Within ML-r²SCAN, Ca8AgZn2 in C2/m, monoclinic is found to have a Debye temperature of 210 K.
AgMg(SeO3)2 in P-4 was studied in ML-r²SCAN, where its largest gap in the phonon spectrum equals 129 cm-1.
LaSc3Al8 in P3m1, trigonal was studied in ML-r²SCAN, where its imaginary part of the interband dielectric function at 3 eV equals 17.0.
K4InSbCl12 in P4/mmm, tetragonal was studied in ML-r2SCAN+rVV10, where its energy separation ΔE to the next valence band equals 0.016 eV.
Within ML-r²SCAN, Zr13Mn8Zn29 in Cmmm, orthorhombic is found to have a reflectance at a wavelength of 550 nm of 55.3 %.
Mn4GePRh2 in F-43m, cubic was studied in ML-r²SCAN, where its bulk/shear modulus ratio equals 2.63.
Sc4C2SbSe in P-6m2, hexagonal was studied in ML-r²SCAN, where its plasmonic quality factor −ε1/ε2 at 633 nm equals 0.00.
CoPtO3 in R-3, rhombohedral was studied in ML-r2SCAN shifted to the HSE06 gap, where its direct optical absorption coefficient α at λ = 589 nm equals 0.0 per μm.
Within ML-r2SCAN shifted to the HSE06 gap, CsPa(AsO4)2 in P-3m1, trigonal is found to have a direct optical absorption coefficient α at λ = 589 nm of 0.0 per μm.
AgMg7V15AsO32 in Cm, monoclinic was studied in ML-HSE06, where its magnetization M equals 0.102 μB/atom.
ReAl7F24 in P31c was studied in ML-r²SCAN, where its max. atomic moment equals 1.41 Bohr magnetons.
Within ML-r²SCAN, Sr2MnPt7Ge3 in Pm, monoclinic is found to have an unscreened plasma energy of the conduction electrons of 2.82 eV.